crystal  space group  system  method  formation energy before geometry optimization [eV]
Ni12 P7 Ti2  P-3  neutral nickel monovacancy (V(Ni)), Ni-rich  ML-r2SCAN  0.62